Estimates, from a fitted model

For each compound: ML-estimated highest zone-centre phonon frequency [meV]; ML-estimated characteristic Debye temperature [K]
barium titanium manganese oxide BaTi0.6Mn0.4O3 | 86, 460
terbium sodium bromide TbNa3Br6 | 26, 160
barium iridium oxide Ba2Ir3O8 (space group P21/c) | 82, 300
lanthanum zinc silicide LaZnSi | 41, 360
Mg2As0.9P1.1O7 | 150, 610
sodium nickel carbide Na2NiC2 (space group P-3m1) | 220, 340
KLa4Al3H8N10 | 290, 420
TiFeBi0.97Nd0.03PbO6 | 87, 320
calcium cadmium tantalum oxide Ca3CdTa2O9 | 100, 430
BaGeP2 (space group I-42d) | 48, 270
HfMg5Zn2Se4S5 | 49, 290
potassium terbium oxide KTbO2 (space group P63/mmc) | 60, 390
Mg2As1.67P0.33O7 | 140, 550
Rb4Ge2Br3F21 | 76, 190
ErSi3Pd | 50, 370
BaTlCI3F | 100, 110
K2MnH9 | 240, 350
barium vanadium fluoride BaV2F12 (space group P-4m2) | 98, 250
mercury titanium selenide HgTiSe3 | 38, 180
LiAs0.9Sb0.1F6 | 88, 300
SiTe3O8 | 110, 320
lanthanum barium copper oxide La1.59Ba1.41Cu3O7.1 | 73, 390
Te2Bi | 18, 160
Cd2AsHO5 | 260, 300
iron carbide Fe4C3 | 97, 550
SnSbPt | 25, 260
praseodymium bismuth oxide Pr4Bi2O9 | 77, 290
Rb2RhC2 (space group P-3m1) | 240, 200
MnPS2O | 110, 270
La3Pr4WBr3O12 | 84, 310
Sr2H3F | 130, 380
calcium cobalt hydride CaCoH4 | 230, 510